Estimates for ideal, clean interfaces

Formula, Theory, Remark, Work of interfacial separation [J/m^2]
TaRu(111) [P4/mmm]/KErS2(10-14) [R-3m] stack, ML-predicted r2SCAN+rVV10, this method failed a lab check: work of separation, 1.68
P6/mmm NbAu2(10-10) on Fm-3m LaSb(100), ML-predicted r2SCAN+rVV10, -, 2.56
LaMg(111) [Pm-3m]/MgPSe3(0001) [R-3] stack, ML-predicted r2SCAN+rVV10, this method failed a lab check: work of separation, 2.26
P63/mcm Sc5Si3(0001) on R-3 YI3(0001), ML-predicted r2SCAN+rVV10, this method failed a lab check: work of separation, 0.84
Ni3Sn4(001) [C2/m]/Cu(100) [Fm-3m] stack, ML-predicted r2SCAN+rVV10, -, 2.44
P-3m1 PtSe2(0001) on Fd-3m TiW(111) [bcc (111)], ML-predicted r2SCAN+rVV10, -, 3.46
Pnma PdGe(111) on Cmcm TlI(111), ML-predicted r2SCAN+rVV10, this method failed a lab check: work of separation, 0.89
Sr4P2O(101) [I4/mmm]/SnO2(101) [P42/mnm] stack, ML-predicted r2SCAN+rVV10, -, 1.76
Hf5Ge3(10-10) [P63/mcm]/TaNi2(001) [I4/mmm] stack, ML-predicted r2SCAN+rVV10, -, 4.63
LiPd(10-10) [P-6m2]/ScPt3(100) [Pm-3m] stack, ML-predicted r2SCAN+rVV10, -, 3.42
Ag(111) [Fm-3m]/LaNbO4(22-1) [C2/c] stack, ML-predicted r2SCAN+rVV10, this method failed a lab check: work of separation, 0.78
LaCu2(10-11) [P6/mmm]/IrGe(101) [Pnma] stack, ML-predicted r2SCAN+rVV10, -, 2.77
BaGeF6(01-12) [R-3m]/TeO2(100) [P41212] stack, ML-predicted r2SCAN+rVV10, -, 0.46
Fm-3m Ir(111) on Fm-3m ScS(100), ML-predicted r2SCAN+rVV10, -, 2.94
HfGe2(010) [Cmcm]/MgPdF6(01-12) [R-3] stack, ML-predicted r2SCAN+rVV10, this method failed a lab check: work of separation, 4.68
MgCu2(111) [Fd-3m]/Nb(110) [Im-3m] stack, ML-predicted r2SCAN+rVV10, -, 3.47
Pm-3n V3Sb(100) on Fm-3m SrSe(100), ML-predicted r2SCAN+rVV10, this method failed a lab check: work of separation, 1.01
ScGe(111) [Cmcm]/Sr2Sn(100) [Pnma] stack, ML-predicted r2SCAN+rVV10, this method failed a lab check: work of separation, 0.99
AlGaAs2(001) [P-4m2] [zincblende (100)]/NaCl(100) [Fm-3m] stack, ML-predicted r2SCAN+rVV10, -, 0.38
PdCoO2(01-12) [R-3m]/Pd(111) [Fm-3m] stack, ML-predicted r2SCAN+rVV10, -, 2.32
SiO2(100) [P41212]/SrGd2O4(001) [Pnma] stack, ML-predicted r2SCAN+rVV10, -, 2.53
Pm-3m Ni3Ge(111) on P63/mmc Ho(0001), ML-predicted r2SCAN+rVV10, -, 3.5
ZrW2(100) [Fd-3m]/SiSe2(010) [Ibam] stack, ML-predicted r2SCAN+rVV10, this method failed a lab check: work of separation, 2.55
PtGe(001) [Pnma]/Pt2Si(101) [I4/mmm] stack, ML-predicted r2SCAN+rVV10, -, 2.41